Machine-learning estimates, not calculations

Calculations on Pb(111) on YB2(10−11) (aluminium diboride structure) with ML-r2SCAN+rVV10 (remark: this method has passed no lab check, and failed one on pairs that react) yield an interface separation energy of 1.59 J/m^2. Calculations on P63/mmc Ru(0001) on P4/nmm LaCuOS(102) with ML-r2SCAN+rVV10 (remark: this method failed a lab check: work of separation) yield a work of separation per unit area of 1.68 J/m^2.